Hf3TiO8 [P-1], (1-10) surface by ML-r²SCAN → ionization energy 6.9 eV
monoclinic Ta2CdO (tantalum cadmium oxide) [C2/c, #15], (1 0 0) slab by ML-r²SCAN → work function 4.0 eV
Co(0001)–MgSiN2(100) interface by ML-r2SCAN+rVV10 (remark: this method failed a lab check) → work of separation 2.3 J/m²
grossular (Ca3Al2Si3O12), point defect N_O by ML-HSE06 (remark: further charges may be stable) → transition level above valence band (0/-1) 3.2 eV
monoclinic Y6P5 (yttrium phosphide) [C2/m, #12], (1 0 -1) slab by ML-r²SCAN → work function 3.4 eV
cubic AlP(110) with a rhombohedral KErTe2(0001) overlayer by ML-r2SCAN+rVV10 (remark: this method failed a lab check) → work of separation 0.2 J/m²
tetragonal CsSr2LaF8 (cesium strontium lanthanum fluoride) [I4/mmm, #139], (1 1 2) slab by ML-r²SCAN → ionization energy 7.8 eV
orthorhombic magnesium tetraboride [Pnma, #62], point defect V_B (q = 0), B-rich by ML-r²SCAN → formation energy 3.1 eV